# A fitted model's guesses (not simulated directly)

ML-r2SCAN gives Sr2AlTa2 (C2/m, no. 12) a reflectance (633 nm) of 50 %.

ML-HSE06 predicts that Cs3PO4 (Pnma, no. 62) has a refractive index of 1.62.

ML-r2SCAN gives PtGa2 (I4/mmm, no. 139) a reflectance (dip in reflectance) of 40 %.

ML-r2SCAN gives Hf5GaGe3 (P6_3/mcm, no. 193) a vibrational free energy (100 K) of 22 meV/atom.

ML-r2SCAN gives CdSb2O6 (P-31m) a zero point energy of 71 meV/atom.

ML-r2SCAN gives BaCu5S6 (C2/m, no. 12) an elastic constant (C12) of 54 GPa.

ML-r2SCAN+U predicts that SrMnAs2O7 (P2_1/c, no. 14) has a highest longitudinal phonon frequency at gamma of 923 cm-1.

ML-r2SCAN+rVV10 and r2SCAN predicts that La2CuAlS5 (Cmc21) has a strongest infrared line's intensity of 823 km/mol.

ML-r2SCAN predicts that Ba3Ag2As (Cmmm) has a states at Fermi level of 0.52 per eV per atom.

ML-r2SCAN predicts that Rb3KSe2O8(0001) surface (P-3m1, no. 164) has a filled surface states above valence top of 0.16 eV.

ML-r2SCAN predicts that Ba3Hf2PbO9(10-12) surface (P-3m1, no. 164) has a filled surface states above valence top of 0.44 eV.

ML-r2SCAN gives Zr2V2GeAs3 (P2_1/m, no. 11) an absorption of a small sphere in water (400 to 700 nm) of 13 μm²/μm³.

ML-PBEsol predicts that MnAl3Ge (P-1, no. 2) has a volume of 15 Å³/atom.

ML-r2SCAN gives NiRu5Ga4 (P4/mmm, no. 123) a reflectance (dip in reflectance) of 43 %.

ML-r2SCAN gives Ni3TaN3 (P6_3/m, no. 176) a Debye temperature of 392 K.

ML-r2SCAN predicts that La9ScAs8Rh2 (P-3m1) has an interband ε2 (1 eV) of 9.